Estimated by a model fitted to DFT

| formula | theory | remark | result |
|---|---|---|---|
| Fmmm Rb2P3(111) with a Fm-3m Pd(110) overlayer | ML-estimated r2SCAN+rVV10 | this method failed a lab check: work of separation | work per unit area to separate the interface into two free surfaces 2.02 J m⁻² |
| P63/mmc LiO(0001) with a R3m KNO3(11-20) overlayer | ML-estimated r2SCAN+rVV10 | - | work per unit area to separate the interface into two free surfaces 0.81 J m⁻² |
| Fm-3m LuS(100) with a P6/mmm TaB2(0001) overlayer | ML-estimated r2SCAN+rVV10 | - | work per unit area to separate the interface into two free surfaces 3.15 J m⁻² |
| P21/c MoO2(100) with a P-6m2 WC(10-11) overlayer | ML-estimated r2SCAN+rVV10 | - | work per unit area to separate the interface into two free surfaces 2.78 J m⁻² |
| Fm-3m Li2Te(111) with a P42/mnm MgF2(101) overlayer | ML-estimated r2SCAN+rVV10 | - | work per unit area to separate the interface into two free surfaces 0.44 J m⁻² |
| Ibam Ba2ZnAs2(010) on P21/c HfO2(11-1) | ML-estimated r2SCAN+rVV10 | - | work per unit area to separate the interface into two free surfaces 0.7 J m⁻² |
| Pm-3n Nb3Ge(110) with an Im-3m Na(110) overlayer | ML-estimated r2SCAN+rVV10 | - | work per unit area to separate the interface into two free surfaces 1.4 J m⁻² |
| Fm-3m Pb(111) with a Fm-3m ScSb(100) overlayer | ML-estimated r2SCAN+rVV10 | - | work per unit area to separate the interface into two free surfaces 0.81 J m⁻² |
| P63/mmc MgMoN2(0001) with a P-6m2 TaN(11-20) overlayer | ML-estimated r2SCAN+rVV10 | this method failed a lab check: work of separation | work per unit area to separate the interface into two free surfaces 3.3 J m⁻² |
| I-42m Cu2ZnGeS4(001) with a Pbcn Rh2O3(100) overlayer | ML-estimated r2SCAN+rVV10 | - | work per unit area to separate the interface into two free surfaces 1.54 J m⁻² |
| Pnma SrRuO3(100) on P-62m TaN(10-11) | ML-estimated r2SCAN+rVV10 | - | work per unit area to separate the interface into two free surfaces 3.03 J m⁻² |
| TiSi(001) (FeB structure) covered by Tl(0001) | ML-estimated r2SCAN+rVV10 | this method has passed no lab check, and failed one on pairs that react | reversible work per unit area to separate the interface into two free surfaces 1.32 J m⁻² |
| SrF2(110) (fluorite structure) covered by Pd(001) | ML-estimated r2SCAN+rVV10 | this method failed a lab check: a work of adhesion's change between two substrates | reversible work per unit area to separate the interface into two free surfaces 0.64 J m⁻² |
| Fm-3m SrF2(110) with an I-42d MgGeP2(101) overlayer | ML-estimated r2SCAN+rVV10 | - | work per unit area to separate the interface into two free surfaces 0.78 J m⁻² |
| HfSi(111) (FeB structure) covered by Cd(0001) | ML-estimated r2SCAN+rVV10 | this method has passed no lab check, and failed one on pairs that react | reversible work per unit area to separate the interface into two free surfaces 1.62 J m⁻² |
| I4/mmm TiAl3(112) on Pnma NiGe(001) | ML-estimated r2SCAN+rVV10 | - | work per unit area to separate the interface into two free surfaces 2.67 J m⁻² |
| P-3m1 Ta2C(0001) on Pc Ag2ZnSiS4(010) | ML-estimated r2SCAN+rVV10 | this method failed a lab check: work of separation | work per unit area to separate the interface into two free surfaces 2.27 J m⁻² |
| Cmcm HfSi2(021) with a P4/mmm PdHg(110) overlayer | ML-estimated r2SCAN+rVV10 | - | work per unit area to separate the interface into two free surfaces 2.14 J m⁻² |
| P6/mmm YbSi2(11-20) on Pbam Ru5Si3(010) | ML-estimated r2SCAN+rVV10 | - | work per unit area to separate the interface into two free surfaces 3.63 J m⁻² |
| P63/mmc Zr(0001) on Cmcm Pd3S(001) | ML-estimated r2SCAN+rVV10 | - | work per unit area to separate the interface into two free surfaces 4.07 J m⁻² |
| I4/mcm CoSn2(110) with a P4/mbm Ta3B2(111) overlayer | ML-estimated r2SCAN+rVV10 | - | work per unit area to separate the interface into two free surfaces 3.49 J m⁻² |
| LiYF4(101) (scheelite structure) covered by Au(001) | ML-estimated r2SCAN+rVV10 | this method failed a lab check: a work of adhesion's change between two substrates | reversible work per unit area to separate the interface into two free surfaces 0.41 J m⁻² |
| I4/mmm TiAl3(101) with a Pmmn Cu3Al(001) overlayer | ML-estimated r2SCAN+rVV10 | - | work per unit area to separate the interface into two free surfaces 3.13 J m⁻² |
| Fm-3m TaC(100) on Pm-3m ErMg(110) | ML-estimated r2SCAN+rVV10 | - | work per unit area to separate the interface into two free surfaces 2.68 J m⁻² |